Estimated by a model fitted to DFT

{"formula": "4H-silicon carbide", "sg": "P63mc", "case": "yttrium–oxygen defect pair (YC–OC)", "xc": "ML-DFT-HSE06", "remark": "shallow levels aren't counted", "transition level above valence band (+3/+2) [eV]": 0.56}
{"formula": "bixbyite indium(III) oxide", "case": "sulfur–iron defect pair (SO–FeIn)", "xc": "ML-DFT-HSE06", "binding energy (positive if they attract) (Fe_In(+1) + S_O(+4) → Fe_In–S_O(+5)) [eV]": 1.69}
{"formula": "zinc-blende gallium(III) arsenide", "sg": "F-43m", "case": "carbon–silicon defect pair (C_i–Si_Ga)", "xc": "ML-DFT-HSE06", "binding energy (positive if they attract) (between neutral defects) [eV]": 1.15}
{"formula": "2H-WS2", "sg": "P63/mmc", "case": "Sn on W's site next to Ti on W's site", "xc": "estimated DFT-HSE06", "remark": "shallow levels aren't counted", "transition level above valence band (-2/-3) [eV]": 1.22}